Estimated by a model fitted to DFT

Calculations on a pair made of a substitutional Ga impurity at the Zn site and a substitutional Si impurity at the Se site in ZnSe with estimated HSE (remark: shallow levels aren't counted) yield a charge-state transition level (+/0) referenced to the VBM of 0.6 eV.
With ML-predicted HSE, we obtain for Lu on Hf's site next to interstitial Na in HfO2 [Pca21] (remark: shallow levels aren't counted) a charge-state transition level (0/2-) referenced to the VBM of 5.72 eV.
Calculations on Al on Ga's site next to interstitial Cr in wurtzite GaN [P63mc] with ML-predicted HSE (remark: shallow levels aren't counted) yield a charge-state transition level (3+/2+) referenced to the VBM of 0.58 eV.
With ML-predicted HSE, we obtain for a pair made of a substitutional Mg impurity at the Ga site and an interstitial Ni atom in beta-Ga2O3 [No. 12] (remark: shallow levels aren't counted) a charge-state transition level (2+/+) referenced to the VBM of 0.12 eV.